A fitted model's guesses for possibly hypothetical materials

formula & symmetry & system & method & remark & result \\
\hline
tetragonal Mn$_{3}$Sb & I4/mmm & - & ML-r²SCAN, quasi-harmonic to first order & - & r²SCAN orientation-averaged coefficient of linear thermal expansion at 300 K 19.1 ppm/°C \\
(001)-oriented tetragonal Nb$_{2}$MgNa$_{2}$O$_{7}$ surface & I4/mmm & - & ML-r²SCAN+rVV10 & - & ionization potential 5.26 eV \\
CuAu(101) on O-ended PtCoO2(0001) (delafossite structure) & - & - & ML-r²SCAN+rVV10 & this method failed a lab check & interfacial work of separation 2.37 J/m2 \\
amorphous Zr77S20In3 oxide & - & - & ML-r²SCAN+rVV10 & a learned potential made the glass & Young's modulus 107 GPa \\
fcc Pt(100)/tetragonal BaSrTi$_{2}$O$_{6}$(110) [perovskite (100)] stack & - & - & ML-r²SCAN+rVV10 with HSE06 band edges & this method failed a lab check & electron barrier height 0.64 eV \\
triclinic NdB$_{2}$O$_{4}$Cl & P-1 & - & ML-DFT (r2SCAN) & - & shear modulus μ 41.2 GPa \\
BP(110)/CrB interface & - & - & ML-DFT (r2SCAN) & - & interface energy E$_{int}$ 2.79 J/m2 \\
SrCdB8O14 & Pmn21 & - & ML-DFT (r2SCAN) & - & estimated VBM–CBM gap 5.19 eV \\
(101)-oriented tetragonal V$_{2}$SiLa surface & P4/mmm & - & ML-DFT (r2SCAN) & - & surface energy per unit area 1.31 J/m2 \\
(10-2)-oriented monoclinic GaAlTeSe$_{2}$O$_{10}$ surface & P2$_{1}$/c & from the bulk band edges & ML-DFT (r2SCAN) & - & ionization potential 7.84 eV \\
anti-ThCr2Si2-type Gd$_{2}$BiO$_{2}$(101) grown on hexagonal WSe$_{2}$(0001) & - & - & ML-r²SCAN+rVV10 & this method failed a lab check & interfacial work of separation 0.54 J/m2 \\
triclinic YPS$_{4}$ & P-1 & - & ML-hybrid DFT (HSE06) & - & estimated VBM–CBM gap 3.02 eV \\
Dy2Si2O7 & Fd-3m & - & ML-r²SCAN and HSE06 & - & optical dielectric constant 3.69 \\
orthorhombic YCa$_{3}$O$_{3}$N & Pna2$_{1}$ & - & ML-DFT (r2SCAN) & - & bulk modulus B$_{0}$ 102 GPa \\
SnO2 & P3221 & (10-10) surface & ML-DFT (r2SCAN) & - & surface energy per unit area 0.89 J/m2 \\
orthorhombic Ca$_{12}$Al$_{2}$Fe$_{4}$Sb$_{6}$Au$_{3}$ & Pmmn & - & ML-DFT (r2SCAN) & - & enthalpy of formation -0.77 eV atom⁻¹ \\
monoclinic SnNi$_{3}$U$_{4}$C$_{8}$ & C2 & - & ML-DFT (r2SCAN) & - & estimated VBM–CBM gap 0.00 eV \\
tetragonal PdCa$_{2}$F$_{2}$ & I4/mmm & - & ML-DFT (r2SCAN) & - & enthalpy of formation -2.78 eV atom⁻¹ \\
bilayer SbTe2 & - & - & ML-r²SCAN+rVV10 & this method failed a lab check & work of adhesion 0.362 J/m2 \\
interface of AlAs with In$_{0.3125}$Al$_{0.5625}$Ga$_{0.125}$P, (001) orientation, at the in-plane lattice constant of GaAs & - & - & ML-HSE06 with spin–orbit coupling & this method failed a lab check & ΔE$_{c}$ (In$_{0.3125}$Al$_{0.5625}$Ga$_{0.125}$P relative to AlAs) -0.09 eV \\
interface of MgSSe (Se fraction 0.1875) with ZnSeTe (Te fraction 0.125), (001) orientation, at the in-plane lattice constant of Si$_{0.5}$Ge$_{0.5}$ & - & - & ML-HSE06 with spin–orbit coupling & this method failed a lab check & ΔE$_{v}$ (MgS$_{0.8125}$Se$_{0.1875}$ relative to ZnSe$_{0.875}$Te$_{0.125}$) -1.62 eV \\
trigonal AlFeKCl$_{6}$ & P312 & - & ML-DFT (r2SCAN) & - & enthalpy of formation -1.71 eV atom⁻¹ \\
melt-quenched amorphous Ni-Fe-Zn (31 at.% Fe and 29 at.% Zn, balance Ni) & - & - & ML-DFT (r2SCAN) & a learned potential made the glass & density 8.26 g/cm³ \\
NbCu4 & Fmmm & (111) surface & an ML model of the study of adsorption in HSE06 (starting from r²SCAN's structures) & - & ΔE_O* (HSE06) -1.27 eV \\
(211)-oriented tetragonal In$_{2}$Ta$_{3}$ surface & P4/mbm & - & ML-DFT (r2SCAN) & - & surface energy per unit area 1.67 J/m2 \\
melt-quenched amorphous W-Mo-Ge (33 at.% Mo and 28 at.% Ge, balance W) & - & - & ML-DFT (r2SCAN) & a learned potential made the glass; the modulus is about 15% above a fully relaxed glass's & Young's modulus 170 GPa \\
orthorhombic Ba$_{3}$P$_{4}$(010) grown on tetragonal PrOI(001) & - & - & ML-r²SCAN+rVV10 & this method failed a lab check & interfacial work of separation 0.24 J/m2 \\
Sr5Y3Sc3As2O14 & P1 & - & ML-DFT (r2SCAN) & - & electron effective mass m* 1.13 m₀ \\
Be15FeO16 & Cm & - & ML-HSE06+D3 & - & enthalpy of formation -2.81 eV atom⁻¹ \\
manganese(IV) carbonate (Mn(CO3)2) & P2_1/c & - & ML-r²SCAN+U & without LO-TO splitting & maximum zone-center phonon frequency (no LO-TO splitting) 1534 cm^-1 \\
amorphous Sb41Y30Al29 oxide & - & - & an ML model of a learned potential & - & density 4.47 g/cm³ \\
Ca3Sb2(NH3)12S8·2NH3 & P-1 & - & ML-r²SCAN+rVV10 & - & enthalpy of formation -0.56 eV atom⁻¹ \\